Predictions of a model fitted to DFT for possibly hypothetical materials.

KSrNdIn2S6 (R3m); ML-r²SCAN and r²SCAN+rVV10; static dielectric constant 13.5
yttrium chromium oxide (Y₂CrO₆) (I4̄2m); ML-r2SCAN; static dielectric constant 13.2
SnSb₄Se₇ (P2₁/m); ML-r²SCAN and r²SCAN+rVV10; static dielectric constant 79
calcium iodide (CaI₃) (P6₃/m); ML-r²SCAN+rVV10 and HSE06; static dielectric constant 9.1
MgCa₂AsN (P2₁/m); ML-r2SCAN; static dielectric constant 17.3
strontium mercury telluride (Sr₇HgTe₇) (P4/nmm); ML-r²SCAN and r²SCAN+rVV10; static dielectric constant 13.0
LaMg2NbN4 (Pmn21); ML-r2SCAN; static dielectric constant 13.5
calcium lanthanum tantalum nitride (Ca₂LaTaN₄) (Pmn2₁); ML-r2SCAN; static dielectric constant 12.9
tin silver fluoride (SnAgF₆) (R3̄); ML-r²SCAN+U and HSE06; static dielectric constant 5.85
AcBiF6 (R-3); ML-r2SCAN; static dielectric constant 13.4
HfSc2SiO6 (P41212); ML-HSE06; static dielectric constant 19.1
AlHF₂ (C2/c); ML-r2SCAN; static dielectric constant 5.55